Estimates for ideal, clean interfaces

| Compound | Theory | Remark | Result |
|---|---|---|---|
| Pm-3m SmRh (111)/P6₄22 TaSi₂ (0001) junction | estimated r²SCAN+rVV10 | - | work of interfacial separation 3.94 J/m^2 |
| Be(0001) on YVO4(110) (zircon structure) | estimated r²SCAN+rVV10 | this method failed a lab check: a work of adhesion's change between two substrates | work of separation (WoS) 0.96 J/m^2 |
| P6/mmm SrAg₅ (10-10)/Pm-3m ScAl₃ (100) junction | estimated r²SCAN+rVV10 | - | work of interfacial separation 2.02 J/m^2 |
| Pbcn W2C(101) on P63/mmc MoTe2(0001) | estimated r²SCAN+rVV10 | this method failed a lab check: work of separation | work of interfacial separation 1.48 J/m^2 |